RbSbOI4 (C2, monoclinic) was studied in ML-r2SCAN + SOC, where its valence spin splitting equals 36.78 meV. C8H4N16O2 (P21/c, monoclinic) was studied in ML-r2SCAN + SOC, where its valence spin splitting equals 0.00 meV. Within ML-r2SCAN + SOC, HgCuSi2O6 (Pbca, orthorhombic) is found to have a valence spin splitting of 0.00 meV. La4V4O4SeS3 (P-1, triclinic) was studied in ML-r2SCAN + SOC, where its valence spin splitting equals 0.00 meV. Within ML-r2SCAN + SOC, ordered Ga0.5In0.5Sb (P-4m2, tetragonal) is found to have a valence spin splitting of 0.00 meV. Within ML-r2SCAN + SOC, FrMgInF6 (Imma) is found to have a valence spin splitting of 0.00 meV. C13H17NO3SSe2 (P-1, triclinic) was studied in ML-r2SCAN + SOC, where its valence spin splitting equals 0.00 meV. Within ML-r2SCAN + SOC, Li3(PF6)Br2 (C2/m, monoclinic) is found to have a valence spin splitting of 0.00 meV. Within ML-r2SCAN + SOC, K2Li14Pb3O14 (Immm, orthorhombic) is found to have a valence spin splitting of 0.00 meV. Within ML-r2SCAN + SOC, K3LuAs2 (P-1) is found to have a valence spin splitting of 0.00 meV. Within ML-r2SCAN + SOC, CsBe4P3 (P4/mmm, tetragonal) is found to have a valence spin splitting of 0.00 meV. Within ML-r2SCAN + SOC, C26H31NS3 (P1, triclinic) is found to have a valence spin splitting of 0.02 meV. CaNbBiO5 (C2/c) was studied in ML-r2SCAN + SOC, where its valence spin splitting equals 0.00 meV. Ta4Rh5As5 (I-4, tetragonal) was studied in ML-r2SCAN + SOC, where its valence spin splitting equals 12.51 meV. Within ML-r2SCAN + SOC, La2AlGaO6 (C2/m, monoclinic) is found to have a valence spin splitting of 0.00 meV. Within ML-r2SCAN + SOC, BiTeCl (P63mc, hexagonal) is found to have a valence spin splitting of 88.09 meV. NaAgH22C28Br2O8 (P-1, triclinic) was studied in ML-r2SCAN + SOC, where its valence spin splitting equals 0.00 meV. Within ML-r2SCAN + SOC, C10H12O2S4Si (I-4) is found to have a valence spin splitting of 0.04 meV. Within ML-r2SCAN + SOC, Sn2BrF3 (P213, cubic) is found to have a valence spin splitting of 9.70 meV. Within ML-r2SCAN + SOC, KYIBr3Cl2 (P-1, triclinic) is found to have a valence spin splitting of 0.00 meV. Within ML-r2SCAN + SOC, P11H12BrNO3 (P-1, triclinic) is found to have a valence spin splitting of 0.00 meV. PCl5 (Pbcm, orthorhombic) was studied in ML-r2SCAN + SOC, where its valence spin splitting equals 0.00 meV. Within ML-r2SCAN + SOC, C26H38CuN4O8 (P1) is found to have a valence spin splitting of 0.24 meV. Within ML-r2SCAN + SOC, Na3ICl2 (Immm, orthorhombic) is found to have a valence spin splitting of 0.00 meV.